Approximate values from a learned model for materials that may not exist:

Crystal	Symmetry	Theory	Resistivity times mean free path along best axis [×10⁻¹⁶ Ω m²]
strontium palladium zinc arsenide (Sr3Pd2Zn2As4)	P-3m1	ML-r2SCAN meta-GGA	18
Mg2RuSn	P63/mmc	ML-r2SCAN meta-GGA	11